LaO(NO3) (P-62m), neutral O vacancy, O-rich
functional: ML-r2SCAN
formation energy E<sub>f</sub>: 0.77 eV

cubic Cs<sub>2</sub>TlFeF<sub>6</sub> (#225), neutral cesium vacancy (VCs), Cs-rich
functional: ML-r²SCAN+U
formation energy E<sub>f</sub>: 5.63 eV

tetragonal YPd<sub>5</sub>Zn<sub>2</sub> (#139), neutral zinc vacancy (VZn), Zn-rich
functional: ML-r2SCAN
formation energy E<sub>f</sub>: 2.03 eV

cubic In<sub>4</sub>Rh<sub>3</sub>Si<sub>20</sub> (#223), neutral indium vacancy (VIn), In-rich
functional: ML-r2SCAN
formation energy E<sub>f</sub>: 0.45 eV

triclinic SrCa<sub>7</sub>Ge<sub>9</sub>As<sub>2</sub>P<sub>14</sub> (#2), neutral phosphorus vacancy (VP), P-rich
functional: ML-r2SCAN
formation energy E<sub>f</sub>: 1.18 eV

tetragonal YNbSi (#129), neutral yttrium vacancy (VY), Y-rich
functional: ML-r2SCAN
formation energy E<sub>f</sub>: 3.85 eV

cubic Cu<sub>2</sub>PSe<sub>4</sub> (#200), neutral selenium vacancy (VSe), Se-rich
functional: ML-r²SCAN+rVV10
formation energy E<sub>f</sub>: 0.82 eV

orthorhombic Rh<sub>5</sub>IrAl<sub>6</sub> (#65), neutral iridium vacancy (VIr), Ir-rich
functional: ML-r2SCAN
formation energy E<sub>f</sub>: 1.96 eV